ML-r2SCAN meta-GGA predicts that CoTi on ZrO2 (remark: a learned potential made the glass) has a work of separation with slabs frozen at the interface geometry of 3.7 J m⁻². ML-RPBE predicts that a (10-12) slab of Pd6Se [P-31c, #163] has an E_vac − EF of 4.8 eV. ML-r²SCAN+rVV10 with HSE06 band edges gives the BaSiN2(010)/Rb2CaH4(001) heterojunction a valence band step from Rb2CaH4 to BaSiN2 of 1.9 eV. ML-r2SCAN meta-GGA gives a (11-2) slab of TaV5N4 [C2/m, #12] a CO adsorption energy using the regularized-restored SCAN (r²SCAN) functional of -2.8 eV. ML-RPBE predicts that the (010) surface of SrNi5Ge3 [Cmcm] has a ΔE_H (RPBE) of -0.4 eV. ML-r2SCAN meta-GGA gives a (10-11) slab of V10Si6B [P-31m, #162] an E_vac − EF of 4.0 eV. ML-r²SCAN on a learned potential's paths predicts that cobalt diffusion via vacancies in Co3Pt [Pmma, #51] (path: the easiest) has a barrier height for migration of 0.9 eV. ML-r²SCAN+rVV10 with HSE06 band edges predicts that the In2S3(001)/LaCuO2(01-12) heterojunction has a valence band step from LaCuO2 to In2S3 of -0.1 eV. ML-HSE06 hybrid DFT predicts that CaPb2BaW2O12 [Cmm2, #35] has an estimated band-gap energy of 2.7 eV. an ML model of the study of adsorption in HSE06 (starting from r²SCAN+rVV10's structures) predicts that a (11-20) slab of TiNi3Fe2 [P-3m1, #164] has an adsorption energy E_ads of CO calculated with the HSE06 hybrid functional of -1.9 eV. ML-r²SCAN+U+rVV10 gives Cr(CO3)2 [Pbca, #61] a heat of formation of -1.5 eV per atom. an ML model of a learned potential gives Si0.7Ta0.3O1.33N0.54 glass a ρ_mass of 4.2 g/cc.